Estimates for ideal, clean interfaces

Compound  Theory  Work of separation [J/m²]
C2/c BiO2(100) on Fd-3m C(110)  ML-r2SCAN+rVV10  0.52
Zr5Te4 (110) grown on Pd2B (101)  ML-r2SCAN+rVV10  1.86